Machine-learning estimates, not calculations

{"formula": "beta-Ga2O3", "sg": "C2/m", "case": "interstitial gallium neighboring interstitial oxygen (Ga_i–O_i)", "xc": "ML-HSE06", "pair binding energy (isolated defects minus complex) for Ga_i^{•••} + O_i^{×} → (Ga_i-O_i)^{•••} [eV]": 0.46}
{"formula": "α-quartz SiO2", "sg": "P3_221", "case": "cadmium-for-silicon substitution neighboring the silicon vacancy (Cd_Si–V_Si)", "xc": "surrogate HSE06", "pair binding energy (isolated defects minus complex) for Cd_Si′ + V_Si^{×} → (Cd_Si-V_Si)′ [eV]": 2.73}